Predictions of a model fitted to DFT for known or invented materials

Q: What does ML-DFT (r2SCAN) give for the (100) surface of monoclinic SbS2 [C2, No. 5]?
A: The surface energy γ is 0.18 J m⁻².

Task: estimate the ML-r2SCAN+rVV10 result for the interface between Ir(111) and LiCl(110) (rock salt structure) (remark: this method failed a lab check).
Answer: ideal work of separation (W_sep) 0.63 J m⁻²